Estimates from a network trained on simulations for possibly hypothetical materials (not simulated directly):

ML-r2SCAN on a learned potential's paths predicts that O vacancy hopping in triclinic C17H7BrMnNO4 in P-1 (ion charge: -2, path: the easiest) has a migration barrier of 1.23 eV.
ML-HSE06 on a learned potential's paths predicts that Ag vacancy hopping in orthorhombic HgAg2SiS4 in Pmn2_1 (ion charge: 1, path: the easiest) has a migration barrier of 0.43 eV.
ML-r2SCAN on a learned potential's paths gives Sr migration by the interstitial mechanism in Sr8Zr6GePtO24 in P1 (charge: 2, path: the easiest) a migration barrier of 0.95 eV.
ML-HSE06 on a learned potential's paths gives interstitial Al (Al_i) diffusion in cubic ordered AlSb0.25P0.75 in P-43m (ion charge: 3, path: the easiest) a migration barrier of 1.00 eV.
ML-r2SCAN on a learned potential's paths gives Zn vacancy hopping in tetragonal Zn2Pd5Mn in I4/mmm (path: the easiest) a migration barrier of 1.24 eV.
ML-HSE06 on a learned potential's paths predicts that Mn vacancy hopping in monoclinic MnAs2O4 in P2_1/c (ion charge: 3, path: the easiest) has a migration barrier of 1.04 eV.
ML-HSE06 on a learned potential's paths gives Ba vacancy hopping in tetragonal Ti4Sr3BaO12 in P4/mmm (ion charge: 2, path: the easiest) a migration barrier of 4.68 eV.
ML-r2SCAN on a learned potential's paths predicts that Mg vacancy hopping in monoclinic MoMgO4 in P2/c (ion charge: 2, path: the easiest) has a migration barrier of 1.58 eV.
ML-r2SCAN on a learned potential's paths gives interstitial Ba (Ba_i) diffusion in hexagonal BaU3 in P6_322 (path: the easiest) a migration barrier of 0.15 eV.
ML-r2SCAN+U on a learned potential's paths predicts that Be migration by the vacancy mechanism in BeAs2O4 in P42/mbc (charge: 2, path: the easiest) has a migration barrier of 1.46 eV.
ML-r2SCAN on a learned potential's paths gives Ni vacancy hopping in cubic Ni3Sb in Pm-3m (path: the easiest) a migration barrier of 1.09 eV.
ML-r2SCAN on a learned potential's paths predicts that Sr vacancy hopping in hexagonal Sr5P3O12Cl in P6_3/m (ion charge: 2, path: the easiest) has a migration barrier of 1.77 eV.
ML-HSE06 on a learned potential's paths gives Ba vacancy hopping in rhombohedral IrBa3O6 in R-3 (ion charge: 2, path: the easiest) a migration barrier of 1.03 eV.
ML-HSE06 on a learned potential's paths gives interstitial Li (Li_i) diffusion in orthorhombic CdLiCsBr4 in Imma (ion charge: 1, path: the easiest) a migration barrier of 0.12 eV.
ML-r2SCAN on a learned potential's paths predicts that interstitial S (S_i) diffusion in rhombohedral Sc2S3 in R-3c (path: the easiest) has a migration barrier of 0.55 eV.
ML-r2SCAN on a learned potential's paths predicts that interstitial Zn (Zn_i) diffusion in hexagonal ZnSe in P6_3mc (ion charge: 2, path: the easiest) has a migration barrier of 0.48 eV.
ML-HSE06 on a learned potential's paths gives Ni migration by the vacancy mechanism in Ni3WN4 in Pmn21 (charge: 2, path: the easiest) a migration barrier of 1.29 eV.
ML-r2SCAN+rVV10 on a learned potential's paths predicts that Te migration by the interstitial mechanism in K2Sr8Te9 in P4/nmm (path: the easiest) has a migration barrier of 0.42 eV.
ML-r2SCAN+rVV10 on a learned potential's paths gives vanadium vacancy hopping in rhombohedral V in R-3m (path: the easiest) a migration barrier of 0.42 eV.
ML-r2SCAN on a learned potential's paths gives interstitial Sr (Sr_i) diffusion in trigonal Ta4Sr5O15 in P-3c1 (ion charge: 2, path: the easiest) a migration barrier of 0.38 eV.
ML-r2SCAN on a learned potential's paths predicts that interstitial Mg (Mg_i) diffusion in tetragonal Mg3Zr in I4/mmm (path: the easiest) has a migration barrier of 0.12 eV.
ML-r2SCAN+rVV10 on a learned potential's paths predicts that interstitial In (In_i) diffusion in cubic ordered InSb0.75As0.25 in P-43m (ion charge: 3, path: the easiest) has a migration barrier of 0.71 eV.
ML-HSE06 on a learned potential's paths predicts that Al migration by the vacancy mechanism in Al7BN8 in Cm (charge: 3, path: the easiest) has a migration barrier of 1.88 eV.
ML-r2SCAN on a learned potential's paths predicts that Sr vacancy hopping in tetragonal Cu2SrO4 in I4_1/a (ion charge: 2, path: the easiest) has a migration barrier of 1.85 eV.